Rough figures, taken from calculations and perturbed at random

[approximate HSE06] wurtzite GaN, complex of Sn on the Ga sublattice and a single Ca atom replacing Ga at nearest-neighbour separation: +1/0 level, VBM-referenced = 0.29 eV
[approximate HSE06] monoclinic HfO2, nearest-neighbor pair of an extra, interstitial N atom and substitutional F on the O sublattice (remark: F_O–N_i(-2) can rearrange into a lower defect; F_O–N_i can rearrange into a lower defect; at or just beyond a band edge in HSE06): -2/-4 charge-state transition energy above the VBM = 5.89 eV
[approximate HSE06] HfZrO4 (Pc), nearest-neighbor pair of a C_O substitution and C replacing an O atom, an ordered alloy (remark: the host may rearrange around C_O–C_O(+8); C_O–C_O(+8) may not be converged; the host may rearrange around C_O–C_O(+6); C_O–C_O(+6) may not be converged; a level of C_O–C_O may be missing): E(+8/+6) − E_VBM = 1.51 eV
[approximate HSE06] silicon, Al_Si substitution paired with Au on the Si site: transition level for -1/-2 relative to the VBM = 1.37 eV
[approximate HSE06] α-Al2O3 (R-3c), C at an O site next to C in place of one O atom (remark: a level of C_O–C_O may be missing): energy of the +1/0 transition above the valence band top = 3.88 eV
[approximate HSE06] α-quartz SiO2, zirconium at a silicon site beside substitutional sulfur on the oxygen sublattice: ε(0/-1) above the valence band maximum = 6.71 eV